Estimates, from a fitted model

For each compound: ML-estimated energy gap [electron volts]; ML-estimated formation enthalpy [eV atom⁻¹]
Ba1 Br1 C1 N1 S1 4.37 -1.17
Ca0.98Ba0.02O 6.78 -3.28
Ce3 Ge7 Se20 Tl3 1.69 -0.80
Al1 As1 Cl4 Ni2 1.94 -1.03
ZrBr2.57B0.3 1.40 -1.56
Li16Ta2N8O 3.50 -1.03
Mn0.99Zn0.01Se 3.24 -0.83
Pr0.2La0.8B3O6 7.18 -3.08
WSe0.2O1.8 1.13 -1.89
Ag1 In1 Se6 Sr4 2.21 -1.64
Ba0.05TiZn0.95Se3 0.67 -1.07
Eu1 Ge1 Na1 S4 1.85 -1.30
Fe2 P4 Pd1 S12 1.35 -0.42
Al1.8ZnIn0.2Se4 [#227] 2.60 -1.01
Gd2 K2 S9 Sb2 1.97 -1.22
Cs2V0.96Nb0.04AgS4 1.80 -1.06
Ca2.17Dy1.83Bi3 0.16 -1.00
Ag1 Ca1 O3 Pr1 3.37 -2.63
O2 Sc1 Tl1 2.55 -2.63
CsBa0.3Zn3.7P3 [#123] 1.19 -0.51
Bi3 I1 S7 Tl2 1.20 -0.35
Gd1 In3 O6 3.29 -2.39
SrHf0.92Ti0.08O3 4.97 -3.68
Cu6 S7 Te4 Y5 1.34 -1.33
Li2 Rb1 S4 V1 2.08 -1.25
Au1 Ga1 Gd4 S9 2.29 -1.73
Ba3 O16 P2 Se4 5.00 -2.15
Ni1 O3 Si1 4.65 -2.38
CdS0.44Se0.56 1.95 -0.75
S2 Tl1 Y1 2.08 -1.69
GaSb0.05P0.95 2.10 -0.49
B5 Ba1 O9 Rb1 4.28 -2.77